Machine-learning estimates, not calculations

compound & symmetry & system & method & migration barrier [eV] \\
\hline
Al2O3 & C2/m & C migration by the interstitial mechanism, θ-phase, charge +4 & ML-r2SCAN & 1.68 \\
cubic GaSb & No. 216 & Mo hopping between interstitial positions, zinc-blende, +1 charge state & ML-r2SCAN & 0.84 \\
cubic Cu2O & No. 224 & Au hopping between interstitial positions, cuprite, +1 charge state & estimated HSE06 & 0.38 \\
cubic C & No. 227 & vacancy-mediated O diffusion on the C sublattice, diamond-cubic, -2 charge state & ML-r2SCAN & 6.24 \\
trigonal GeO2 & No. 152 & Co hopping between interstitial positions, α-quartz, neutral & estimated HSE06 & 0.37 \\
cubic ZnSe & No. 216 & Be hopping between interstitial positions, zinc-blende, neutral & ML-r2SCAN & 0.72 \\
cubic Sc2O3 & No. 206 & Sr hopping between interstitial positions, bixbyite, +2 charge state & surrogate r2SCAN & 1.9 \\
CdTe & F-43m & He migration by the interstitial mechanism, zinc-blende, charge 0 & ML-r2SCAN & 0.56 \\
BAs & F-43m & Ta migration by the interstitial mechanism, zinc-blende, charge 0 & surrogate r2SCAN & 2.68 \\
rhombohedral LiTaO3 & No. 161 & Br hopping between interstitial positions, rhombohedral, +1 charge state & ML-estimated r2SCAN & 1.15 \\
monoclinic InGaZnO4 & No. 10 & Y hopping between interstitial positions, ordered crystalline, +3 charge state & ML-predicted r2SCAN & 1.49 \\
tetragonal ZrO2 & No. 137 & vacancy-mediated Zn diffusion on the Zr sublattice, tetragonal, -6 charge state & estimated HSE06 & 2.65 \\